At the ML-DFT-r2SCAN level, a largely disordered Pb3Ir gate electrode on amorphous Al2O3 (remark: a learned potential made the glass; this method failed a lab check) shows an effective workfunction Φ_eff of 4.00 eV.

According to ML-r2SCAN+rVV10, non-crystalline Zn7Te93 (at.%) (remark: a learned potential made the glass) has an elastic modulus (E) of 20.0 GPa.

According to ML-r2SCAN with HSE06 band edges, Sb replacing Si (Sb_Si) in orthorhombic Ag2CdSiS4 (space group Pmn21, orthorhombic) (under the most favorable growth conditions for the defect) (remark: further charges may be stable) has an E_form (EF at midgap) of 0.91 eV.

At the ML-r2SCAN+U level, rhombohedral KU(PO4)2 (space group R-3, rhombohedral) shows a predicted VBM–CBM gap of 2.66 eV.

At the ML-DFT-r2SCAN level, crystalline ZrZnN2 on amorphous HfSiO4 with 2 O/nm² between them (remark: a learned potential made the glass; this method failed a lab check) shows an effective workfunction Φ_eff of 4.45 eV.

At the ML-DFT-r2SCAN level, the (010) monoclinic K3Dy2YTe6 surface (space group C2/m, monoclinic) shows a surface energy of 0.43 J m⁻².

According to ML-DFT-r2SCAN, rhombohedral Ni2PtS4 (space group R-3m, rhombohedral) has a rigidity modulus of 31.1 GPa.

At the ML-r2SCAN+U on a learned potential's paths level, Na diffusing interstitially in monoclinic Na4Cu3GaO8 (space group P2/m, monoclinic) (ion charge: 2, path: the easiest) shows a barrier height for migration of 0.37 eV.

According to ML-r2SCAN with HSE06's shift, non-crystalline Si94As6 (at.%) (remark: a learned potential made the glass; this method failed a lab check) has a predicted Tauc-plot optical bandgap of 1.41 eV.

According to ML-DFT-r2SCAN, monoclinic ZrPd5 (space group C2/m, monoclinic) has a predicted VBM–CBM gap of 0.00 eV.

According to ML-DFT-HSE06, Se replacing Cl (Se_Cl) in orthorhombic rubidium cadmium chloride (space group Pnma, orthorhombic) (remark: further charges may be stable) has an acceptor ionization energy (0/-1) of 2.17 eV.

According to ML-HSE06+SOC, the junction between MgS and In0.1875Al0.8125As0.0625P0.9375 on GaAs(110) (remark: this method failed a lab check) has a valence band offset ΔEv (positive if lower in In0.1875Al0.8125As0.0625P0.9375) of -1.97 eV.